Machine-learning estimates, not calculations

crystal & theory & remark & work of separation [J/m²] \\
\hline
Pm-3m TbHg(111) on P4/mbm Mo3B2(100) & ML-estimated r²SCAN+rVV10 & - & 3.49 \\
Os (0001) on top of SnO2 (100) & ML-estimated r²SCAN+rVV10 & this method failed a lab check: work of separation & 1.89 \\